Within ML-DFT-r2SCAN, trigonal Sr3As3Ge2TaO14 in P321, no. 150 is found to have an electronic permittivity of 3.49. antimony in silver at 750 K was studied in ML-DFT-r2SCAN, where its free energy of segregation to grain boundaries equals -0.15 eV. Within ML-r2SCAN+rVV10, orthorhombic actinium lithium silver selenide (Ac2LiAgSe5) in Pnma, no. 62 is found to have a static dielectric constant of 19.7. Within ML-r2SCAN+rVV10, a Fm-3m Co2MnSi(111)/P63/mmc Nd(0001) junction (remark: this method failed a lab check) is found to have a work of separation of 3.55 J/m². the interface between K(110) and SnO2(100) was studied in ML-r2SCAN+rVV10 with HSE06 band edges, where its electron barrier equals -0.74 eV. Within ML-r2SCAN+rVV10 with HSE06 band edges, a nitrogen dopant on an arsenic site (N_As) in monoclinic strontium arsenide (SrAs2) in Pc, no. 7 (at the chemical potential limit most favorable to the defect) (remark: further charges may be stable) is found to have a formation energy with Fermi level in mid gap of 2.03 eV. Within ML-DFT-r2SCAN, cubic magnesium nickel silicide (Mg6Ni16Si7) in Fm-3m, no. 225 (remark: without LO-TO splitting) is found to have a highest zone-center phonon frequency of 435 cm⁻¹. Within ML-r2SCAN+rVV10, amorphous Hf80Y20 oxynitride with 41% N (remark: a learned potential made the glass) is found to have a formation energy of -2.91 eV/atom. Within ML-DFT-r2SCAN, orthorhombic silver palladium chromium sulfide (AgPdCrS4) in Imma, no. 74 (at a temperature of 300 K) is found to have an isotopically pure lattice thermal conductivity of 6.2 W/(m K). Within ML-r2SCAN+rVV10, rhombohedral potassium hafnium telluride (KHfTe2) in R-3m, no. 166 is found to have a mean linear thermal expansion at 300 K of 18.3 ppm/K. orthorhombic intermetallic Sr16Al5Zn7Ir4 in Pmm2, no. 25 was studied in ML-DFT-r2SCAN, where its formation energy equals -0.30 eV per atom. tetragonal barium magnesium hydride (BaMg2H6) in P4/mmm, no. 123 was studied in ML-DFT-HSE06, where its estimated band gap equals 3.43 eV. cubic cesium hexaiodotellurate(IV) in Fm-3m, no. 225 was studied in ML-r2SCAN+rVV10, where its mean electron effective mass equals 0.32 electron masses. Within ML-DFT-HSE06, orthorhombic terbium holmium iron oxide (Tb2Ho3Fe5O15) in Pnma, no. 62 (remark: 4f levels left out) is found to have an estimated band gap of 3.16 eV. crystalline Re3Zn on top of a-Al2O3, interfacial oxygen 4.5 nm⁻² was studied in ML-DFT-r2SCAN (remark: a learned potential made the glass; this method failed a lab check), where its effective work function equals 5.01 eV. Within ML-RPBE, the (021) face of orthorhombic intermetallic Y3In2Pd3 in Cmcm, no. 63 is found to have an adsorption energy of H by RPBE of -0.48 eV. The (21-1) surface of SrAl2O4 in P21/c (from the bulk band edges) was studied in ML-DFT-HSE06, where its ionization potential equals 7.60 eV. TiAl(101) on Bi2O3(010) (bismite structure) was studied in ML-r2SCAN+rVV10 with HSE06 band edges, where its electron barrier equals 0.91 eV. Within ML-DFT-r2SCAN, MoC in Amm2 is found to have a resistivity at 300 K of 10.8 μΩ cm. Within ML-DFT-PBEsol, Ti2Mn3Nb9Sn6C4 in P4/n is found to have a bulk modulus of 167 GPa. Within ML-DFT-r2SCAN, tetragonal intermetallic YZr2Co3 in P4/mmm, no. 123 is found to have a bulk modulus of 112 GPa. Within ML-r2SCAN+rVV10, rhombohedral Rb5As2Br12 in R-3m, no. 166 (remark: without LO-TO splitting) is found to have a highest zone-center phonon frequency of 213 cm⁻¹. Zn3O8 in C2/m was studied in ML-DFT-HSE06, where its estimated band gap equals 2.52 eV. Within ML-DFT-r2SCAN, monoclinic Ni15PdRu4Pt2Rh12 in C2/m, no. 12 is found to have a formation energy of 0.03 eV per atom. Within ML-DFT-HSE06, trigonal Cs3Ag(TeO3)2 in P-3m1, no. 164 is found to have an estimated band gap of 4.01 eV. P4/nmm BaHI(001) grown on I-42m Cu2HgGeS4(001) was studied in ML-r2SCAN+rVV10 with HSE06 band edges, where its valence offset (film less substrate) equals -0.81 eV. the interface between TiN(001) and WO3(010) was studied in ML-r2SCAN+rVV10 (remark: this method failed a lab check), where its work of separation equals 1.32 J/m². glassy S-Te-Si (34 at.% Te and 11 at.% Si, balance S) was studied in ML-DFT-HSE06 (remark: a learned potential made the glass), where its estimated gap without tail states equals 1.85 eV. Within an ML model of a learned potential, amorphous Si56La44 oxynitride with 32% N is found to have a density of 4.62 g/cm³. cubic YFO in Ia-3d, no. 230 was studied in ML-DFT-HSE06, where its electronic permittivity equals 4.75. Within ML-DFT-r2SCAN, NbNi6Al in P63/mmc is found to have an estimated band gap of 0.00 eV. Within ML-BEEF-vdW, on RPBE's structures, the (10-10) face of hexagonal intermetallic HfTiIr in P-6, no. 174 is found to have an adsorption energy of H by BEEF-vdW of -1.00 eV.